Ba$_{6}$NiAg$_{2}$ (P2$_{1}$/c, monoclinic) by ML-r²SCAN -> ΔH$_{f}$ -0.1 eV atom⁻¹